# Surrogate-model predictions for real and hypothetical materials (not simulated directly)

In4SbS3 [I4/mmm], (101) surface
functional: ML-r2SCAN+rVV10
E_vac − E_F: 4.28 eV